Neural-network predictions for real and hypothetical materials (not first-principles results)

ML-r2SCAN with HSE06 band edges run on IrO₂ on top of diamond(110) (remark: this method failed a lab check) finished: electron barrier = 3.83 eV
ML-r2SCAN with HSE06 band edges run on GdSi on top of O-terminated diamond(100) (remark: this method failed a lab check; 4f levels left out) finished: electron barrier = 3.13 eV